Learned estimates of DFT results for materials that may not exist.

Pt (Fm-3m), dilute Fe solute | ML-DFT-r2SCAN | heat of solution ΔH_sol from the pure element: -1.36 eV